Surrogate-model predictions

| Compound | System | Theory | Binding energy of the neutral pair [eV] |
|---|---|---|---|
| m-HfO2 | one Li atom in an interstitial position immediately neighbouring the Na-on-Hf substitution | surrogate HSE06 | 5.39 |